- orthorhombic In2Ga4S9 (Cmc2_1, No. 36), S monovacancy: ML-r²SCAN+rVV10 with HSE06 band edges (remark: further charges may be stable) (0/−) thermodynamic transition level above the valence band edge 2.34 eV
- tetragonal TlAlP2 (P-4m2, No. 115), Al-site Si: ML-hybrid DFT (HSE06) (remark: further charges may be stable) (0/−) thermodynamic transition level above the valence band edge 1.64 eV
- trigonal ZnS (P3_221, No. 154), antisite Zn on the S sublattice: ML-r²SCAN+rVV10 with HSE06 band edges (remark: further charges may be stable) (0/−) thermodynamic transition level above the valence band edge 2.65 eV
- YNbO4 (C2/c), Y on Nb's site: ML-hybrid DFT (HSE06) (remark: further charges may be stable) (0/−) thermodynamic transition level above the valence band edge 0.89 eV
- trigonal Sc2CF2 (P-3m1, No. 164), Sc-site Zr: ML-hybrid DFT (HSE06) (remark: further charges may be stable) (0/−) thermodynamic transition level above the valence band edge 1.94 eV
- KLiUTe3 (P-43m), Nd on K's site: ML-r²SCAN+rVV10 with HSE06 band edges (remark: further charges may be stable; 4f levels left out) (0/−) thermodynamic transition level above the valence band edge 1.80 eV
- monoclinic Ge2SiTe3 (Cc, No. 9), antisite Te on the Si sublattice: ML-hybrid DFT (HSE06) (remark: further charges may be stable) (0/−) thermodynamic transition level above the valence band edge 0.34 eV
- CuGaS2 (I-42d), Cu vacancy: ML-r²SCAN with HSE06 band edges (remark: further charges may be stable) (0/−) thermodynamic transition level above the valence band edge 0.08 eV